{"compound": "Al₄Tb", "space_group": "#74", "method": "ML-r²SCAN", "sunlight absorbed by an opaque piece [%]": 33.5}
{"compound": "non-crystalline Hf–Ga–Ta–O (13.7 at.% Hf, 12.6 at.% Ga, 7.8 at.% Ta and 65.9 at.% O)", "method": "ML-r2SCAN+rVV10", "remark": "a learned potential made the glass", "mean coordination of the cations": 5.58}